Read every value below as a machine-learned estimate of what the stated method would give, not as a calculation or measurement. Some random noise has been added.

For V_{Ti}-Pd_{i} in anatase titania (I41/amd), ML-predicted HSE06 gives the binding energy (positive if they attract) (between neutral defects) as 5.60 eV.
If ML-predicted HSE06 is used for the complex formed by a Sr substitutional on Hf and the Mn interstitial in m-HfO$_{2}$, the resulting E$_{bind}$ (positive if bound) for neutral pair from neutral constituents is 5.3 eV.
Our ML-predicted HSE06 estimate of the association energy (neutral pair from neutral constituents, energy released on pairing) for the complex formed by Cr substituting for Hf and the S interstitial in monoclinic hafnium oxide (#14) is 2.4 eV.
ML-predicted HSE06 predicts the binding energy (positive if they attract) (between neutral defects) for vanadium on Ti's site next to Zn on Ti's site in anatase TiO2 (I41/amd) to be 3.5 eV.
For a system consisting of a Li interstitial defect complexed with a Mn interstitial defect (Li<sub>i</sub>–Mn<sub>i</sub>) in h-BN (#194), the ML-predicted HSE06 binding energy (positive if they attract) (between neutral defects) is 1.4 eV.
When 1L-MoSe2 containing an adsorbed hafnium atom and a single ruthenium adatom as nearest neighbours is treated with ML-predicted HSE06, the neutral complex binding energy is 2.0 eV.
For a hafnium–chlorine defect pair (Hf_i–Cl_O) in α-quartz GeO2 (P3_121), we find the ML-predicted HSE06 binding energy (positive if they attract) (between neutral defects) to be 0.0 eV.
The ML-predicted HSE06 data give the binding energy (positive if they attract) (between neutral defects) for interstitial Na next to interstitial Zr in 4H-SiC (P63mc) as 2.18 eV.
Note that the ML-predicted HSE06 binding energy for neutral pair from neutral constituents (positive = bound) for Au on Zn's site next to Ta on Zn's site in ZnTe (F-43m) is 2.46 eV.
The ML-predicted HSE06 value of the complex binding energy (> 0 is attractive) for neutral pair from neutral constituents for Co on B's site next to interstitial W in BN (F-43m) is 2.87 eV.
The ML-predicted HSE06 prediction for the binding energy (positive if they attract) (between neutral defects) of the (Zrᵢ–Fᵢ) defect complex in cubic Sc₂O₃ is about 6.3 eV.
The entry for the $\mathrm{Nb_{Sn}}$-$\mathrm{Sb_{O}}$ associate in cassiterite (SnO$_2$) records the ML-predicted HSE06 pairing energy (neutral pair from neutral constituents, positive if bound) as 0.3 eV.
ML-predicted HSE06 puts the binding energy (positive if they attract) (between neutral defects) for a defect pair of F-site C and Ca-site Ge (CF–GeCa) in fluorite CaF₂ at 5.4 eV.
For a P-on-Al substitution complexed with Sc at an interstitial site in rhombohedral perovskite LaAlO3, the pair binding energy (> 0 is attractive) for neutral defects at the ML-predicted HSE06 level of theory is 1.8 eV.
For reference, the ML-predicted HSE06 E_b (energy cost of separating the pair) for neutral defects for Se on As's site next to interstitial Co in cubic BAs (F-43m) is 0.7 eV.
The ML-predicted HSE06 value of the binding energy E_b (positive means attraction) for neutral pair from neutral constituents for the (Wᵢ + Cd_N) complex in orthorhombic disilicon dinitride oxide (Cmc2₁) is 4.7 eV.
ML-predicted HSE06 predicts the association energy (neutral pair from neutral constituents, isolated defects minus complex) for a Co dopant on a Zn site neighboring Ni in an interstitial position (Co_Zn–Ni_i) in cubic ZnSe to be about 1.6 eV.
